crystal  method  remark  conduction band offset (insulator relative to the semiconductor) [eV]
interface between a-Sc$_{0.6}$Tb$_{0.4}$O$_{1.5}$ and 4H-SiC  ML-r2SCAN with hybrid band edges  a learned potential made the glass; this method failed a lab check; 4f levels left out  0.31